NaPuSeS (R3m) by ML-DFT (r2SCAN) => static dielectric constant 15
C14H13BrN2OS (P-1) by ML-r2SCAN+rVV10 => mean electron effective mass 6 m_e
CdAlGeAs3 (P-4), at 300 K by ML-r2SCAN+rVV10 => isotopically pure lattice thermal conductivity 11 W/(m K)
NaAcPb2SI6 (P4/mmm) by ML-r2SCAN+rVV10 => hole mass 0.6 m_e
clinopyroxene CaMgGe2O6, C replacing O, in the growth that favours it most by ML-r2SCAN with HSE06 band edges (remark: further charges may be stable) => formation energy with Fermi level in mid gap 4.3 eV
InAs/In0.4375Al0.5625As0.6875Sb0.3125 heterostructure, strained to In0.125Al0.875Sb (001) by ML-HSE06 + SOC (remark: this method failed a lab check) => hole barrier from the first layer into the second -0.1 eV
Mg0.74B0.21Al0.05O1.13 glass by ML-r2SCAN+rVV10 (remark: a learned potential made the glass) => formation energy -2.9 eV/atom
In3AlSb4 (P-43m), neutral Al-site vacancy, Al-rich by ML-r2SCAN+rVV10 => formation energy 2.6 eV
Ag2HfO3 (I4mm) by ML-DFT (r2SCAN) => bulk modulus 111 GPa
CeMn2Ge4O12 (P4/nbm) by ML-r2SCAN+U (remark: without LO-TO splitting) => highest zone-center phonon frequency 849 cm-1
NdScB2N4 (R32) by ML-DFT (r2SCAN) => shear modulus 75 GPa
SbTeSe2 (P1), N on Te's site by ML-hybrid DFT (HSE06) (remark: further charges may be stable) => transition level above valence band (+1/0) 0.1 eV